formula & symmetry & case & theory & remark & result \\
\hline
In0.625Al0.375As0.75Sb0.25/AlSb on InAs(001) & - & - & ML-HSE06+SOC & this method failed a lab check & conduction-band offset (AlSb minus In$_{0.625}$Al$_{0.375}$As$_{0.75}$Sb$_{0.25}$) 0.84 eV \\
Ta$_2$MoN$_5$ & Pnma & neutral nitrogen vacancy defect (VN), N-rich & ML-r2SCAN & - & energy of formation 0.67 eV \\
Zr$_5$S$_8$ & C2/m & - & ML-HSE06 & - & predicted band gap 0.00 eV \\
1L MoS$_2$ contacted by PtTe$_2$ & - & - & ML-r2SCAN+rVV10 & - & work per unit area to rigidly separate the interface 0.28 J/m2 \\